Rough figures, taken from calculations and perturbed at random.

For a system consisting of a gallium atom occupying a magnesium lattice site next to a nitrogen atom occupying an oxygen lattice site (Ga_Mg–N_O) in MgO, the approximate hybrid DFT (HSE06) metastable acceptor ionization energy (1-/0) is 6.1 eV.
For the metastable E(2+/3+) - E_VBM of a phosphorus atom occupying a germanium lattice site next to a vacant oxygen site (P_Ge–Va_O) in quartz-type GeO₂ (remark: P_Ge–v_O(+3) has rearranged away from the named sites; P_Ge–v_O(+3) may not be converged), approximate DFT (r2SCAN) yields 2.4 eV.
Modelling a magnesium atom occupying a hafnium lattice site next to a scandium atom occupying a hafnium lattice site (Mg_Hf–Sc_Hf) in monoclinic HfO₂ (P2₁/c) with approximate DFT (r2SCAN), one finds that the metastable E(2-/1-) - E_VBM is about 0.81 eV.
Modelling a fluorine atom occupying an oxygen lattice site next to a nitrogen atom occupying an oxygen lattice site (F_O–N_O) in C-type Sc₂O₃ with approximate hybrid DFT (HSE06), one finds that the metastable E(3+/4+) - E_VBM is about 0.63 eV.
Using approximate hybrid DFT (HSE06), we find that the metastable E(4-/3-) - E_VBM for a carbon atom occupying an oxygen lattice site next to a magnesium atom occupying a hafnium lattice site (C_O–Mg_Hf) in ferroelectric orthorhombic HfO₂ is about 3.9 eV.
Within the approximate hybrid DFT (HSE06) approximation, the metastable acceptor ionization energy (1-/0) for the hydrogen interstitial (Hᵢ) in β-Si₃N₄ takes the value about 2.4 eV.
With the approximate PBE0 functional, the metastable E(0/1+) - E_VBM for a tin atom occupying an aluminum lattice site (Sn_Al) in AlN works out to 4.88 eV.
Note on a germanium atom occupying an yttrium lattice site next to a vacant yttrium site (Ge_Y–Va_Y) in cubic Y₂O₃ (Ia-3) (remark: the host may rearrange around Ge_Y–v_Y(0)): metastable acceptor ionization energy (1-/0) with approximate hybrid DFT (HSE06) is 1.32 eV.
With the approximate PBE0 functional, the metastable E(3+/4+) - E_VBM for an aluminum atom occupying a gallium lattice site next to a carbon atom occupying an oxygen lattice site (Al_Ga–C_O) in β-Ga₂O₃ (remark: Al_Ga–C_O(+4) has rearranged away from the named sites) works out to about 2.5 eV.
For B on Si's site next to a vacancy of O in HfSiO4 (I41/amd), approximate DFT (r2SCAN) gives the metastable E(3-/2-) - E_VBM as 5.4 eV.
At the approximate hybrid DFT (HSE06) level, the metastable E(0/1+) - E_VBM for a magnesium atom occupying a hafnium lattice site next to a nitrogen atom occupying an oxygen lattice site (Mg_Hf–N_O) in polar orthorhombic HfO₂ (Pca2₁) (remark: the host may rearrange around Mg_Hf–N_O(0)) is about 2.0 eV.
If approximate hybrid DFT (HSE06) is used for a boron atom occupying a silicon lattice site next to the hydrogen interstitial (B_Si–Hᵢ) in sinoite (Si₂N₂O) (remark: B_Si–H_i(-2) is lower with its parts further apart), the resulting metastable E(2-/1-) - E_VBM is about 3.89 eV.
With exchange and correlation described by approximate DFT (r2SCAN), the metastable E(1+/2+) - E_VBM for a carbon atom occupying an oxygen lattice site next to a calcium atom occupying a gallium lattice site (C_O–Ca_Ga) in β-Ga₂O₃ (remark: the host may rearrange around C_O–Ca_Ga(+1)) is 1.6 eV.
The entry for a carbon atom occupying an oxygen lattice site next to a hafnium atom occupying an aluminum lattice site (C_O–Hf_Al) in α-Al₂O₃ (R-3c) records the approximate hybrid DFT (HSE06) metastable E(2-/1-) - E_VBM as about 8.14 eV.
For a boron atom occupying a silicon lattice site next to a carbon atom occupying an oxygen lattice site (B_Si–C_O) in low quartz (SiO₂) (remark: B_Si–C_O(+3) may not be converged; the host may rearrange around B_Si–C_O(+3)), the metastable E(2+/3+) - E_VBM expected from approximate hybrid DFT (HSE06) is about 2.5 eV.
If approximate DFT (r2SCAN) is used for Mg on In's site next to Zn on In's site in bixbyite In2O3 (Ia-3), the resulting metastable E(2-/1-) - E_VBM is about 0.92 eV.
Checked the approximate hybrid DFT (HSE06) metastable acceptor ionization energy (1-/0) for a vacant arsenic site (Va_As) in AlAs and got about 1.29 eV.
